Task: estimate the ML model of the study of a defect (r²SCAN+rVV10, against HSE06's band edges) result for the H interstitial (H_i) in ScSrLiBr6 (space group P-31c) (remark: further charges may be stable).
Answer: E_form (mid-gap Fermi level, growth conditions favoring the defect) 1.90 eV

Q: What does ML-r²SCAN with HSE06 band edges give for La on Zr's site in ZrAs8O18 (space group C2/c) (in the growth that favours it most) (remark: further charges may be stable)?
A: The energy of defect formation with the Fermi level at the gap centre is 1.01 eV.

Task: estimate the ML-r²SCAN with HSE06 band edges result for interstitial H in LuNbO4 (space group P2/c) (in the growth that favours it most) (remark: further charges may be stable).
Answer: energy of defect formation with the Fermi level at the gap centre 0.59 eV

Q: What does ML-r²SCAN with HSE06 band edges give for a Ba-on-Sr antisite (Ba_Sr) in In2SrBa2O6 (space group I4/mmm) (in the growth that favours it most) (remark: further charges may be stable)?
A: The energy of defect formation with the Fermi level at the gap centre is 0.29 eV.

Task: estimate the ML model of the study of a defect (r²SCAN, against HSE06's band edges) result for interstitial Ir in BiTaO4 (space group P-1) (remark: further charges may be stable).
Answer: E_form (mid-gap Fermi level, growth conditions favoring the defect) 3.02 eV

Task: estimate the ML-r²SCAN with HSE06 band edges result for a Sn dopant on a Bi site (Sn_Bi) in Bi2CaO4 (space group C2/c) (in the growth that favours it most) (remark: further charges may be stable).
Answer: energy of defect formation with the Fermi level at the gap centre 1.61 eV

Q: What does ML-r²SCAN with HSE06 band edges give for a Cd vacancy (V_Cd) in Cu6Cd3Lu2As4Se15 (space group P-1) (in the growth that favours it most) (remark: further charges may be stable)?
A: The energy of defect formation with the Fermi level at the gap centre is 0.24 eV.

Task: estimate the ML model of the study of a defect (r²SCAN+rVV10, against HSE06's band edges, with one trapped carrier's self-interaction removed) result for Ga on Sn's site in SnS2 (space group P63mc) (remark: further charges may be stable).
Answer: E_form (mid-gap Fermi level, growth conditions favoring the defect) 1.11 eV

Q: What does ML-r²SCAN with HSE06 band edges give for a Zn dopant on a Cu site (Zn_Cu) in enargite-type copper thiophosphate (in the growth that favours it most) (remark: further charges may be stable)?
A: The energy of defect formation with the Fermi level at the gap centre is 1.13 eV.

Task: estimate the ML model of the study of a defect (r²SCAN+rVV10, against HSE06's band edges, with one trapped carrier's self-interaction removed) result for a F dopant on an O site (F_O) in arsenic trioxide (As2O3) (space group Pccn) (remark: further charges may be stable).
Answer: E_form (mid-gap Fermi level, growth conditions favoring the defect) 0.79 eV

Q: What does ML-r²SCAN with HSE06 band edges give for Br on Se's site in Zn2SeS (space group R3m) (in the growth that favours it most) (remark: further charges may be stable)?
A: The energy of defect formation with the Fermi level at the gap centre is 0.14 eV.

Task: estimate the ML model of the study of a defect (r²SCAN, against HSE06's band edges) result for an Ir dopant on a Zr site (Ir_Zr) in orthorhombic zirconium(IV) nitride (remark: further charges may be stable).
Answer: E_form (mid-gap Fermi level, growth conditions favoring the defect) 3.69 eV

Q: What does ML-r²SCAN with HSE06 band edges give for the Na interstitial (Na_i) in calcium pyrovanadate (Ca2V2O7) (space group C2/m) (in the growth that favours it most) (remark: further charges may be stable)?
A: The energy of defect formation with the Fermi level at the gap centre is -0.24 eV.

Task: estimate the ML model of the study of a defect (r²SCAN+rVV10, against HSE06's band edges) result for the H interstitial (H_i) in ordered Ge0.5Si0.5As (space group R3m) (remark: further charges may be stable).
Answer: E_form (mid-gap Fermi level, growth conditions favoring the defect) 1.42 eV

Task: estimate the ML-r²SCAN with HSE06 band edges result for O vacancy in Li4HfO4 (space group Cmcm) (in the growth that favours it most) (remark: further charges may be stable).
Answer: energy of defect formation with the Fermi level at the gap centre 0.39 eV

Task: estimate the ML-r²SCAN with HSE06 band edges result for a N dopant on a S site (N_S) in GaCdCuS3 (space group Cm) (in the growth that favours it most) (remark: further charges may be stable).
Answer: energy of defect formation with the Fermi level at the gap centre 1.95 eV

Q: What does ML-r²SCAN+rVV10 with HSE06 band edges give for a Te dopant on a Bi site (Te_Bi) in Bi2Mg2Ba (space group P-3m1) (in the growth that favours it most) (remark: further charges may be stable)?
A: The energy of defect formation with the Fermi level at the gap centre is 0.19 eV.

Q: What does ML-r²SCAN with HSE06 band edges give for an As dopant on an O site (As_O) in DyRbO2 (space group R-3m) (in the growth that favours it most) (remark: further charges may be stable)?
A: The energy of defect formation with the Fermi level at the gap centre is 4.45 eV.

Q: What does an ML model of the study of a defect (r²SCAN+rVV10, against HSE06's band edges) give for a Bi dopant on a S site (Bi_S) in ordered MgTe0.5S0.5 (space group R3m) (remark: further charges may be stable)?
A: The E_form (mid-gap Fermi level, growth conditions favoring the defect) is 1.16 eV.

Task: estimate the ML-r²SCAN+rVV10 with HSE06 band edges result for a N dopant on a Se site (N_Se) in indium(III) selenide (In2Se3) (space group C2/m) (in the growth that favours it most) (remark: further charges may be stable).
Answer: energy of defect formation with the Fermi level at the gap centre 2.96 eV

Task: estimate the ML-r²SCAN with HSE06 band edges result for a Ce vacancy (V_Ce) in Hf3CeO8 (space group P-1) (in the growth that favours it most) (remark: further charges may be stable).
Answer: energy of defect formation with the Fermi level at the gap centre 5.18 eV

Q: What does ML-r²SCAN with HSE06 band edges give for a F dopant on an O site (F_O) in MoLa2O6 (space group I41/acd) (in the growth that favours it most) (remark: further charges may be stable)?
A: The energy of defect formation with the Fermi level at the gap centre is -0.47 eV.

Q: What does ML-r²SCAN with HSE06 band edges give for a Si dopant on a Ga site (Si_Ga) in gallium arsenide (GaAs) (space group P63mc) (in the growth that favours it most) (remark: further charges may be stable)?
A: The energy of defect formation with the Fermi level at the gap centre is 0.43 eV.

Task: estimate the ML-r²SCAN with HSE06 band edges result for a Bi dopant on a Si site (Bi_Si) in Ca3SiO (space group Imma) (in the growth that favours it most) (remark: further charges may be stable).
Answer: energy of defect formation with the Fermi level at the gap centre 0.66 eV

Q: What does an ML model of the study of a defect (r²SCAN+rVV10, against HSE06's band edges) give for a K vacancy (V_K) in ordered KTe0.75S0.25 (space group P2/m) (remark: further charges may be stable)?
A: The E_form (mid-gap Fermi level, growth conditions favoring the defect) is 0.63 eV.

Task: estimate the ML-r²SCAN with HSE06 band edges result for a native O interstitial (O_i) in indium arsenate (InAsO4) (space group Cmcm) (in the growth that favours it most) (remark: further charges may be stable).
Answer: energy of defect formation with the Fermi level at the gap centre 3.17 eV

Q: What does an ML model of the study of a defect (r²SCAN, against HSE06's band edges) give for a Pb dopant on a La site (Pb_La) in CuLa4Li3O4Te4 (space group P-42m) (remark: further charges may be stable)?
A: The E_form (mid-gap Fermi level, growth conditions favoring the defect) is 0.13 eV.

Q: What does ML-r²SCAN with HSE06 band edges give for a W dopant on a vanadium site (W_V) in zinc metavanadate (ZnV2O6) (space group P42/mnm) (in the growth that favours it most) (remark: further charges may be stable)?
A: The energy of defect formation with the Fermi level at the gap centre is -0.51 eV.

Task: estimate the ML model of the study of a defect (r²SCAN+rVV10, against HSE06's band edges) result for the H interstitial (H_i) in As8S9 (space group P2/c) (remark: further charges may be stable).
Answer: E_form (mid-gap Fermi level, growth conditions favoring the defect) 1.35 eV

Task: estimate the ML-r²SCAN with HSE06 band edges result for a Sc-on-Al antisite (Sc_Al) in YAl3Sc4O12 (space group R32) (in the growth that favours it most) (remark: further charges may be stable).
Answer: energy of defect formation with the Fermi level at the gap centre 0.58 eV

Q: What does ML-r²SCAN with HSE06 band edges give for an O vacancy (V_O) in ordered Cs1.5K1.5Ba2TaO6 (space group Cm) (in the growth that favours it most) (remark: further charges may be stable)?
A: The energy of defect formation with the Fermi level at the gap centre is -0.09 eV.

Q: What does an ML model of the study of a defect (r²SCAN+rVV10, against HSE06's band edges) give for the Zn interstitial (Zn_i) in Pb2SbI (space group R-3m) (remark: further charges may be stable)?
A: The E_form (mid-gap Fermi level, growth conditions favoring the defect) is 1.70 eV.